TaMg6 in I4/mmm, tetragonal by ML-DFT (r2SCAN) (remark: probably metallic, and in good metals electrons carry most of the heat) → theoretical minimum κ_L 0.83 W/(m K)
CaIn2TiF8 in P2/m, monoclinic by ML-hybrid DFT (HSE06) → predicted energy gap including spin-orbit interaction 2.1 eV
Zn2ScAlO5 in Ima2, orthorhombic by ML-DFT (r2SCAN) → Fröhlich electron-phonon coupling parameter for holes 4
Ta2CrS2 in P4/mbm, tetragonal by ML-DFT (r2SCAN) → Fermi-level density of states g(E_F) in the presence of SOC 0.40 per eV per atom
GaSn3Au4S2 in P21/m by ML-r2SCAN+rVV10 → B/G ratio 3.8
V5WS2O12 in I41/acd, tetragonal by ML-r2SCAN+U → highest lattice vibrational frequency 874 cm-1
Pr2AgAu4Al3 in P-4m2, tetragonal by ML-DFT (r2SCAN) → average speed of sound 1.8 km/s
Ba6As2PN in P21/c, monoclinic by ML-r2SCAN+rVV10 → vibrational Helmholtz free energy at 200 K -19 meV/atom
CaAl2HfN4 in Pmn21, orthorhombic by ML-DFT (r2SCAN) → band gap pressure coefficient 19 meV/GPa
Li3TiNbCu3Se8 in C2, monoclinic by ML-DFT (r2SCAN) → root-mean-square Fermi velocity 1.6 ×10⁵ m/s
Ba2AgPdTe2H2 in P-4m2 by ML-DFT (r2SCAN) → formation energy E_f calculated with spin–orbit coupling (SOC) -0.9 eV per atom
HfZr2Se4S2 in P4/mbm, tetragonal, at 300 kelvin by ML-DFT (r2SCAN) → lattice thermal diffusivity (D_lat) 4 mm²/s
Ca6La2In4Ni9Ag in P1 by ML-DFT (r2SCAN) → absorption cross section per unit volume of a small sphere in water from 700 to 1350 nm 6.0 μm²/μm³
TmCaSn in P-6, hexagonal by ML-DFT (r2SCAN) → universal anisotropy factor A_U 0.20
Pb2MoSeO6 in C2/m, monoclinic, at 300 kelvin by ML-DFT (r2SCAN) → median free path of the heat carriers 2.4 nm
Y4C2GaS in P-6m2, hexagonal by ML-DFT (r2SCAN) → root-mean-square Fermi velocity 4.4 ×10⁵ m/s
Ca3ScBi in I4/mcm by ML-DFT (r2SCAN) → lowest-energy plasmon 11 eV
LaCeBr4 in P2/m, monoclinic by ML-r2SCAN+rVV10 → spin polarization of the density of states at the Fermi level 31 %
Ga6Mn in P4/mmm, tetragonal by ML-DFT (r2SCAN) → C12 37 GPa
TaGe3 in P-3m1, trigonal by ML-DFT (r2SCAN) → ρ 8.9 g cm⁻³
La3Co7Ga2 in R-3m by ML-DFT (r2SCAN) → C11 152 GPa
Sr2Co3MnGe4 in P4/mmm by ML-DFT (r2SCAN) → C11 149 GPa
Ni-P-B metallic glass (11 at.% P and 8 at.% B, balance Ni) by ML-DFT (r2SCAN) (remark: a learned potential made the glass) → average CN 12
SnMn2TeO6 in R3 by ML-r2SCAN+U+rVV10 → E(lowest non-FM order) − E(FM) -21 meV per magnetic atom